# Predictions of a model fitted to DFT for real and hypothetical materials (not calculations)

Mg4Zr3PtS12 (space group P21/m, no. 11) / ML-HSE06 / estimated E_g 1.57 eV
MnBiTePtO10 (space group Cc, no. 9) / ML-HSE06 / estimated E_g 1.33 eV